Estimates, from a fitted model

For each compound: ML-estimated tensile modulus [GPa]; ML-estimated volume per atom [Å³ per atom]; ML-estimated total thermal conductivity [W/(m K)]
CoNiTi: 200, 12.5, 12.8
Ti$_{0.21}$Nb$_{0.79}$C: 500, 10.9, 44.8
TaNiAs: 190, 14.1, 4.43
Cd$_2$Ce: 60, 26, 12.9
HfZr$_2$: 110, 23, 21.0
Ti$_{0.15}$V$_{0.85}$: 110, 14.3, 17.9
ZrNb2: 65, 19.8, 16.2
Mg$_{0.5}$Cd$_{4.5}$Zn$_3$: 74, 19.2, 53